Surrogate-model predictions

Formula	System	Theory	Result
alpha-GaN	nearest-neighbour pair of interstitial Cl and Ni substituting for Ga	estimated HSE06	binding energy (positive if they attract) (Ni_Ga(-1) + Cl_i(+1) → Ni_Ga–Cl_i(0)) 1.25 eV
zinc-blende GaAs	first-neighbour pair formed by one Sc atom in place of a host Ga atom and the Ge-on-Ga substitution	ML-predicted HSE06	binding energy (attraction positive) for Ge_Ga(+1) + Sc_Ga(0) → Ge_Ga–Sc_Ga(+1) 0.01 eV